Estimates, from a fitted model

In the case of copper diiodide, the room-temperature ML-estimated melting point is 1412 kelvins.

In the case of CsLi₇VSi₂N₇, the room-temperature ML-estimated ε_∞ is 5.8.

In the case of Na₆CdF₈, the room-temperature ML-estimated highest phonon frequency is 48 meV.

In the case of MgAsH₃Ru, the room-temperature ML-estimated direct energy gap is 3.07 eV.

In the case of MnSiO₄, the room-temperature ML-estimated formation enthalpy is -2.53 eV/atom.

In the case of CsLi2Sb, the room-temperature ML-estimated electron affinity is 1.78 eV.

In the case of LiSnGa₅S₁₁Pb₂, the room-temperature ML-estimated band gap is 2.29 eV.

In the case of C₃H₉Cl₀.₉₅Br₀.₀₅Si, the room-temperature ML-estimated band gap is 8.38 eV.